Machine-learning estimates, not calculations

Task: estimate the ML-estimated HSE06 result for an interstitial Cu atom and Ag on the Hf sublattice side by side in polar orthorhombic HfO2 in Pca21 (remark: shallow levels aren't counted).
Answer: -2/-4 level below the conduction band minimum 0.64 eV

Q: What does ML-estimated HSE06 give for Ca in place of one Ga atom paired with substitutional Sc on the Ga sublattice in beta-Ga2O3 in C2/m (remark: shallow levels aren't counted)?
A: The energy of the 0/-1 transition below the conduction band bottom is 3.37 eV.